Machine-learning estimates, not calculations

Q: What does estimated r2SCAN+rVV10 give for BaNb4O6(001) on top of CoAl2O4(100) (remark: this method failed a lab check: work of separation)?
A: The W_sep is 2.02 J/m².

Task: estimate the estimated r2SCAN+rVV10 result for Fdd2 Y3Ge5(001) on F-43m AlAs(100) (remark: this method failed a lab check: work of separation).
Answer: W_sep 2.03 J/m²

Task: estimate the estimated r2SCAN+rVV10 result for CrN(100) on top of B(10-11).
Answer: W_sep 2.71 J/m²

Q: What does estimated r2SCAN+rVV10 give for MgTe2(100) on top of CaO(100)?
A: The W_sep is 0.39 J/m².

Q: What does estimated r2SCAN+rVV10 give for NbB2(0001) on top of NbAs(101)?
A: The W_sep is 4.25 J/m².

Q: What does estimated r2SCAN+rVV10 give for CoSi(111) on top of SnTe(100) (remark: this method failed a lab check: work of separation)?
A: The W_sep is 1.94 J/m².

Q: What does estimated r2SCAN+rVV10 give for BaNbO3(110) on top of WSi2(001)?
A: The W_sep is 1.77 J/m².

Q: What does estimated r2SCAN+rVV10 give for the V-terminated V2AlC(0001)–K(110) interface (remark: this method has passed no lab check, and failed one on pairs that react)?
A: The W_sep is 1.04 J/m².

Task: estimate the estimated r2SCAN+rVV10 result for RbTmO2(10-14) on top of La2SiO5(100).
Answer: W_sep 1.26 J/m²

Q: What does estimated r2SCAN+rVV10 give for Cu2SnTe3(121) on top of Ti5Te4(100)?
A: The W_sep is 0.69 J/m².

Q: What does estimated r2SCAN+rVV10 give for Co2Si(100) on top of Pd7Se4(010)?
A: The W_sep is 3.39 J/m².

Task: estimate the estimated r2SCAN+rVV10 result for Ir3Ge7(100) on top of FePd(001).
Answer: W_sep 3.55 J/m²

Q: What does estimated r2SCAN+rVV10 give for Y5Ge3(10-10) on top of BPO4(100) (remark: this method failed a lab check: work of separation)?
A: The W_sep is 1.35 J/m².

Task: estimate the estimated r2SCAN+rVV10 result for K(110) on Ti-ended Ti5Si3(0001) (Mn5Si3 structure) (remark: this method has passed no lab check, and failed one on pairs that react).
Answer: W_sep 0.83 J/m²

Task: estimate the estimated r2SCAN+rVV10 result for CoSi(110) on top of AlTaO4(010) (remark: this method failed a lab check: work of separation).
Answer: W_sep 1.07 J/m²

Q: What does estimated r2SCAN+rVV10 give for Pm-3m SmRh(110) on Fm-3m InTe(110)?
A: The W_sep is 1.82 J/m².